# Properties predicted by machine learning for known or invented materials

According to ML-DFT-r2SCAN, Pt7AlGe2 [No. 21] has an imaginary dielectric function ε2 (interband only) at 1.25 eV of 33.9. At the ML-r²SCAN+rVV10 level, BaPdPtSb2 [No. 11] shows an imaginary dielectric function ε2 (interband only) at 1.25 eV of 19.2. At the ML-DFT-r2SCAN level, Ta5Ti6Pd [No. 71] shows an imaginary dielectric function ε2 (interband only) at 1.25 eV of 33.6. At the ML-DFT-r2SCAN level, Sc2NiPdC [No. 123] shows an imaginary dielectric function ε2 (interband only) at 1.25 eV of 19.6. At the ML-DFT-r2SCAN level, In5Ge2Sn [No. 140] shows an imaginary dielectric function ε2 (interband only) at 1.25 eV of 65. At the ML-DFT-r2SCAN level, SrRu2GeC [Cmcm] shows an imaginary dielectric function ε2 (interband only) at 1.25 eV of 21.3. According to ML-DFT-r2SCAN, CeAuGe [No. 62] has an imaginary dielectric function ε2 (interband only) at 1.25 eV of 23.4. At the ML-DFT-r2SCAN level, CaAuGa2 [No. 62] shows an imaginary dielectric function ε2 (interband only) at 1.25 eV of 24.7.